# Approximate values from a learned model for materials that may not exist

## Ba0.5Pb0.5Sn0.5Ti0.5O3/KNbO3 on BaHf0.25Ti0.75O3(001)
an ML model of a dielectric-dependent hybrid with spin–orbit coupling results
remark: this method failed a lab check
electron barrier from the first layer into the second: -1.4 eV

## BaSrGa2Se5 (P21/c), Se on Ga's site
ML-r2SCAN with HSE06 band edges results
remark: further charges may be stable
transition level above valence band (+1/0): 0.9 eV

## Be<sub>2</sub>NF(112) slab (P-4m2), from the bulk band edges
ML-r2SCAN+rVV10 results
ionization energy: 6.3 eV

## clinobarylite (BaBe<sub>2</sub>Si<sub>2</sub>O<sub>7</sub>), Au incorporated on the Be sublattice, in the growth that favours it most
ML-r2SCAN with HSE06 band edges results
remark: further charges may be stable
formation energy with Fermi level in mid gap: 3.1 eV